Estimates only: a machine-learned model predicted what each named method would give, and no value below is a calculation or measurement. Some random noise has been added.

For the binding energy (drop in energy from two distant neutral defects to one neutral pair) for a single F atom replacing Ge directly beside one Li atom in an interstitial position in Ge, the estimated HSE06 value is about 1.45 eV.
Density functional theory with estimated HSE06 puts the pair binding energy (neutral charge states, negative if unbound) for the first-neighbour pair formed by the Mn-on-Si substitution and an interstitial C atom in SiGe (F-43m) at about 1.8 eV.
For the nearest-neighbour configuration of Cd at a site normally held by Si and the Zn-on-Si substitution in Si (remark: all defects neutral), the estimated HSE06 defect-pair binding energy is 0.93 eV.
For substitutional Cu on the Si site next to W at a site normally held by Ge in SiGe, ordered as zinc blende (the real alloy is random), we find the estimated HSE06 neutral-pair binding energy (positive when the pair is more stable than its separate neutral parts) to be 0.8 eV.
For a system consisting of a dopant-vacancy complex of composition Sn3NV in Si (Fd-3m), the estimated HSE06 full dissociation energy (cost of separating the cluster into a vacancy and individual dopants, all neutral) is 4.83 eV.
The estimated HSE06 data give the pair binding strength (energy by which the neutral pair lies below its separate neutral constituents) for the first-neighbour pair formed by the Ti-on-Si substitution and the Bi-on-Si substitution in silicon as about 1.22 eV.
With estimated HSE06, the pairwise binding energy for the nearest-neighbour pair of substitutional La on the Ge site and a single Al atom replacing Ge in Ge (Fd-3m) (remark: all defects neutral) is about 0.5 eV.
What does estimated HSE06 give for the neutral-state binding energy of the S_i defect in the first coordination shell of one Sr atom in place of a host Si atom in SiGe, ordered as zinc blende (the real alloy is random)? 1.67 eV.
Within estimated HSE06, the overall binding energy for a complex of one vacancy and three Bi and one C on adjoining lattice sites in germanium (remark: all defects neutral) comes to 5.0 eV.
Using estimated HSE06, we find that the association energy (energy released on pairing, with all species neutral) for germanium with a substitutional N atom sitting right next to substitutional Sn is about 0.7 eV.
The estimated HSE06 number for the pair stabilization energy (energy saved by combining two neutral defects into a neutral complex) of the nearest-neighbour pair of an extra O atom between lattice sites and interstitial Cr in silicon is 0.4 eV.
The estimated HSE06 prediction for the interstitial-to-cluster binding energy of the defect in Ge (Fd-3m) made by adding F at an interstitial site to the vacancy-dopant cluster Mg3V (remark: all defects neutral) is 3.68 eV.
